Rough figures, taken from calculations and perturbed at random.

Property: migration barrier height along [0 1 0]; system: Sbᵢ diffusion in GeO₂ (P4₂/mnm, rutile, +5 charge state); approximate r²SCAN value: 3.08 eV.
At the approximate HSE06 level, the migration energy in the (1 0 0) plane for Laᵢ diffusion in YF₃ (Pnma, orthorhombic, +3 charge state) (remark: In r2SCAN a form with the displaced host atom further from the guest, or the host further rearranged, lies up to 0.4 eV below the lowest compact form) is 1.84 eV.
According to approximate HSE06, the migration energy in the (0 0 1) plane for Pᵢ diffusion in La₂O₃ (P3̄m1, hexagonal, +5 charge state) (remark: The lowest form's or the saddle's largest moves, in the smaller cell and then in HSE06, add up to over 0.8 Å, so HSE06's value is less sure) equals about 2.69 eV.
Here the 3D migration barrier for Si migration by the vacancy mechanism in Ge (Fd-3m, diamond-cubic, on Ge's site, paired with a vacancy of Ge, charge -2, unpaired electrons: 2) (remark: The lowest form has the vacancy as far from the guest as the definition allows, so they may repel, and be kept together only by the definition; At the lowest form or the saddle a carrier is only weakly bound, and spreads over much of the supercell; If the spin changes on the way, to 0 unpaired electrons, the barrier in r2SCAN could be as low as 0.39 eV; If the spin changes on the way, to 0 unpaired electrons, the barrier in HSE06 could be as low as 0.41 eV) is given by approximate HSE06 as about 0.2 eV.
Evaluating the 3D migration barrier for aluminum-vacancy-assisted migration of aluminum-site zirconium in AlAs (F4̄3m, zinc-blende, -2 charge state) with approximate r²SCAN gives about 1.80 eV.
When gallium-vacancy-assisted migration of gallium-site titanium in GaAs (F4̄3m, zinc-blende, -2 charge state) is treated with approximate HSE06, the 3D migration barrier is about 1.6 eV.
We consider Niᵢ diffusion in Al₂O₃ (R3̄c, corundum, +2 charge state, unpaired electrons: 2) (remark: By the program's test, r2SCAN's top is a crossing of two electronic states, and not a smooth saddle), for which the approximate r²SCAN 3D migration barrier is about 3.28 eV.
The approximate HSE06 data give the 3D migration barrier for Asᵢ diffusion in CdTe (F4̄3m, zinc-blende, +1 charge state) as about 0.62 eV.
If you need the 3D migration barrier for tantalum-vacancy-assisted migration of tantalum-site vanadium in Ta (Im3̄m, bcc), approximate r²SCAN gives about 1.01 eV.
In the approximate r²SCAN description of Clᵢ diffusion in MgO (Fm3̄m, rock-salt, -1 charge state), the 3D migration barrier is about 1.07 eV.
Estimated migration barrier height along [0 0 1] for Mnᵢ diffusion in Si₃N₄ (P6₃/m, β-phase, neutral, unpaired electrons: 3) (approximate r²SCAN): about 0.61 eV.
For S migration by the interstitial mechanism in Y2O3 (Ia-3, bixbyite, charge -2) (remark: In r2SCAN a form with the displaced host atom further from the guest, or the host further rearranged, lies up to 1.1 eV below the lowest compact form), the 3D migration barrier at the approximate r²SCAN level of theory is 1.65 eV.
The table lists the approximate r²SCAN 3D migration barrier for Ptᵢ diffusion in InP (F4̄3m, zinc-blende, +1 charge state, unpaired electrons: 1) as about 1.13 eV.
Note that the approximate HSE06 energy barrier for migration in at least the [1 2 0] direction for silicon-vacancy-assisted migration of silicon-site antimony in SiC (P6₃mc, 4H, -2 charge state, unpaired electrons: 1) is 3.28 eV.
If approximate r²SCAN is used for Laᵢ diffusion in InP (F4̄3m, zinc-blende, +3 charge state), the resulting 3D migration barrier is 0.93 eV.
What does approximate r²SCAN give for the migration barrier height along [0 0 1] of B migration by the interstitial mechanism in SiO2 (P3221, α-quartz, charge +3)? about 0.54 eV.
